Estimates for ideal, clean interfaces

compound & theory & remark & ideal work of separation [J m-2] \\
\hline
orthorhombic GeSe (100)/hexagonal BaAgSb (10$\bar{1}$2) stack & ML-predicted r2SCAN+rVV10 & - & 0.7 \\
tetragonal TaP (103)/rhombohedral Ge$_{4}$As$_{2}$Te$_{7}$ (0001) stack & ML-predicted r2SCAN+rVV10 & this method failed a lab check: work of separation & 0.6 \\